None of the values below was calculated or measured; each is a machine-learned estimate of what the named method would yield. Some random noise has been added.

The surrogate HSE06 data give the association energy (energy released on pairing, with all species neutral) for α-Al2O3 with one Ca atom in place of a host Al atom sitting right next to substitutional S on the O site as 0.08 eV.
Here the defect-pair binding energy (all species neutral, positive for attraction) for one Au atom in an interstitial position in the first coordination shell of Br on the O sublattice in MgO (Fm-3m) is given by surrogate HSE06 as 3.11 eV.
Surrogate HSE06 puts the binding energy (cost of moving the two defects far apart, all species neutral) for a pair of adjacent defects in Si3N4 (P63/m) comprising one Na atom in an interstitial position and one Na atom in place of a host Si atom at 5.5 eV.
Result for Al on the Ga sublattice as a nearest neighbour of a single Li atom replacing Ga in Ga2O3, surrogate HSE06 level, pair binding energy (energy of the isolated neutral defects minus that of the neutral pair): about 0.7 eV.
The surrogate HSE06 binding energy (neutral pair relative to its separate neutral parts, positive if bound) for a complex of Bi substituting for O and the Cu_i defect at nearest-neighbour separation in orthorhombic Si2N2O is 3.5 eV.
Q: What is the surrogate HSE06 pairing energy (isolated neutral defects minus neutral pair, positive if bound) for substitutional H on the O site as a nearest neighbour of Mo at an interstitial site in ZnO? A: about 1.5 eV.
Modelling the W vacancy and a single Pd atom replacing W on neighbouring sites in bulk 2H-WSe2 with surrogate HSE06, one finds that the pair binding energy (energy of the isolated neutral defects minus that of the neutral pair) is about 0.47 eV.
For the first-neighbour pair formed by substitutional F on the O site and Au on the Al sublattice in α-Al2O3, the surrogate HSE06 association energy (energy released on pairing, with all species neutral) is 6.14 eV.
Entry for the first-neighbour pair formed by an extra Ni atom between lattice sites and an interstitial Li atom in BN (P63/mmc): surrogate HSE06 defect-pair binding energy (all species neutral, positive for attraction) = about 1.95 eV.
The surrogate HSE06 functional places the binding energy for Ba on the Sn sublattice and interstitial Ti on neighbouring sites in SnO (remark: all defects neutral) at 0.7 eV.
Property: pair binding energy; system: the nearest-neighbour configuration of C substituting for N and one Re atom in place of a host B atom in bulk hexagonal BN (remark: all defects neutral); surrogate HSE06 value: 2.1 eV.
For tetragonal SrTiO3 containing Ca at a site normally held by Ti and Ca substituting for Sr as nearest neighbours, the defect binding energy (pair and separate parts all uncharged, positive means bound) at the surrogate HSE06 level of theory is 0.28 eV.
Method: surrogate HSE06; property: neutral-pair binding energy; structure: Si2N2O containing substitutional Sr on the N site and a vacancy left by a missing O atom as nearest neighbours; value: 2.72 eV.
Surrogate HSE06 puts the pair binding strength (energy by which the neutral pair lies below its separate neutral constituents) for Hf at an interstitial site with a single Br atom replacing N as its nearest neighbour in bulk hexagonal BN at about 2.0 eV.
